# Output of a DFT surrogate

ML-r²SCAN gives RhIr3CoSi3 (P63/mmc) a plasma energy of 4.0 eV.

ML-r²SCAN predicts that crystalline MoTa on amorphous Al2O3 (remark: a learned potential made the glass) has a work of adhesion W_ad for rigid separation of 2.7 J/m².

ML-r2SCAN+rVV10 gives the neutral Se vacancy in HgTePbSe4 (Fd-3m) (Se-rich) a formation energy E_f of 0.7 eV.

ML-r2SCAN+rVV10 predicts that the (110) surface of SnBrF3 (Cmc21) has a surface energy of 0.2 J/m².

ML-r²SCAN predicts that ScCoRhSi2 (I-4m2) has a bulk modulus B of 171 GPa.

ML-r²SCAN predicts that Ta2Ni3Se8 (Pbam) has a shear modulus G of 21 GPa.

ML-r²SCAN predicts that crystalline RuC/HfO2, with 7 interfacial O atoms per nm² (remark: a learned potential made the glass; this method failed a lab check) has a Φ_m,eff of 4.8 eV.

ML-r²SCAN predicts that the Cu3Ge2Sn(10-11) surface (P63/mmc) has a workfunction of 4.5 eV.